Surrogate-model predictions

According to ML-r²SCAN+rVV10, YPtSb(110) covered by AlP(110) has a work of separation W_sep of 1.2 J/m².
At the ML-r²SCAN+rVV10 level, SrPd₅(11-21) covered by CaTi₂O₄(010) shows a work of separation W_sep of 2.3 J/m².
According to ML-r²SCAN+rVV10, Ni(001) on a PtCoO₂(11−20) (delafossite type) substrate (remark: this method has passed no lab check, and failed one on pairs that react) has a work of separation W_sep of 3.2 J/m².
According to ML-r²SCAN+rVV10, Ti(0001) on ZrO2(210) (polar orthorhombic hafnia structure) (remark: this method failed a lab check: a work of adhesion's change between two substrates) has a work of separation W_sep of 2.5 J/m².
According to ML-r²SCAN+rVV10, Pnma Ir2Si(001) on I-42m NiSi3P4(101) (remark: this method failed a lab check: work of separation) has a work of separation W_sep of 3.3 J/m².
At the ML-r²SCAN+rVV10 level, R-3c LaAlO3(11-20) on F-43m BP(110) shows a work of separation W_sep of 2 J/m².
According to ML-r²SCAN+rVV10, TmIn₃(100) covered by hexagonal NbN(10-12) has a work of separation W_sep of 3 J/m².
At the ML-r²SCAN+rVV10 level, Mo₂N(100) covered by Ta₂B(001) shows a work of separation W_sep of 5.2 J/m².
At the ML-r²SCAN+rVV10 level, Pd₂B(010) covered by NbB(001) shows a work of separation W_sep of 3.6 J/m².
According to ML-r²SCAN+rVV10, CoAl(110) on CaZrO3(001) (orthorhombic perovskite structure) (remark: this method failed a lab check: a work of adhesion's change between two substrates) has a work of separation W_sep of 1.4 J/m².
At the ML-r²SCAN+rVV10 level, BeSe(110) covered by IrO₂(100) (remark: this method failed a lab check: work of separation) shows a work of separation W_sep of 1.7 J/m².
According to ML-r²SCAN+rVV10, Pm-3m AuZn(110) on Cmcm Pd3Te2(010) has a work of separation W_sep of 1.9 J/m².
At the ML-r²SCAN+rVV10 level, Lu₂Si₂O₇(110) covered by YOF(01-12) shows a work of separation W_sep of 1.5 J/m².
At the ML-r²SCAN+rVV10 level, Ag(110) covered by ZrB₂(0001) shows a work of separation W_sep of 2.9 J/m².
At the ML-r²SCAN+rVV10 level, β-Co(111) covered by V₃Ge(111) shows a work of separation W_sep of 4.4 J/m².
According to ML-r²SCAN+rVV10, NbAs(103) covered by ZrTe₅(010) has a work of separation W_sep of 0.5 J/m².
According to ML-r²SCAN+rVV10, Ca₃PN(100) covered by TiSi₂(111) [Fddd] (remark: this method failed a lab check: work of separation) has a work of separation W_sep of 1.9 J/m².
According to ML-r²SCAN+rVV10, Se(10-10) covered by CaF₂(110) has a work of separation W_sep of 0.2 J/m².
According to ML-r²SCAN+rVV10, Cu₃Al(100) covered by Er(0001) has a work of separation W_sep of 3.1 J/m².
At the ML-r²SCAN+rVV10 level, ZrRu(100) covered by NbIr₃(110) shows a work of separation W_sep of 5.4 J/m².
At the ML-r²SCAN+rVV10 level, Nb(110) on ScN(001) (rock salt structure) (remark: this method failed its lab check) shows a work of separation W_sep of 2.1 J/m².
According to ML-r²SCAN+rVV10, FeSe₂(101) covered by AlAs(110) has a work of separation W_sep of 0.9 J/m².
According to ML-r²SCAN+rVV10, Ag₃PSe₄(110) covered by VB(111) (remark: this method failed a lab check: work of separation) has a work of separation W_sep of 1.8 J/m².
According to ML-r²SCAN+rVV10, Co₂MnGa(110) covered by Zr₃Al₃C₅(0001) has a work of separation W_sep of 3.3 J/m².
According to ML-r²SCAN+rVV10, MgAl₂O₄(100) covered by LiCl(100) has a work of separation W_sep of 0.9 J/m².
At the ML-r²SCAN+rVV10 level, WO₃(001) covered by Nb₃Sn(100) (remark: this method failed a lab check: work of separation) shows a work of separation W_sep of 2.7 J/m².
At the ML-r²SCAN+rVV10 level, R3m BaTiO3(11-20) on Cmcm Al2TiO5(010) shows a work of separation W_sep of 1.3 J/m².
According to ML-r²SCAN+rVV10, Pm-3m LaZn(111) on P-3m1 BaMg2P2(0001) (remark: this method failed a lab check: work of separation) has a work of separation W_sep of 1.3 J/m².
At the ML-r²SCAN+rVV10 level, CdZnTe₂(112) [zincblende (110)] covered by Sr₂NI(10-14) shows a work of separation W_sep of 0.6 J/m².
According to ML-r²SCAN+rVV10, Li₂ZrF₆(10-10) covered by SrMg(100) (remark: this method failed a lab check: work of separation) has a work of separation W_sep of 0.4 J/m².
At the ML-r²SCAN+rVV10 level, LaRh(010) covered by Re(0001) shows a work of separation W_sep of 2.7 J/m².
At the ML-r²SCAN+rVV10 level, Cmcm ZrSi2(001) on Pnma GdGaO3(001) (remark: this method failed a lab check: work of separation) shows a work of separation W_sep of 1.5 J/m².